Machine-learning estimates, not calculations

At the ML-estimated r²SCAN level, interstitial iodine (I_i) diffusion in corundum Al2O3 (singly negative) shows a migration barrier of 1.38 eV.